Predictions of a model fitted to DFT for real and hypothetical materials (not first-principles results)

Compound	Symmetry	Theory	Estimated least direct gap with spin-orbit coupling [eV]
NaSnSbO3	P3m1	ML-r2SCAN+rVV10	2.6